Estimated by a model fitted to DFT

* film of tetragonal TaO₂(110) on hexagonal Ti₃Se₄(112̄0): ML-estimated r2SCAN+rVV10 work of separation 0.6 J/m²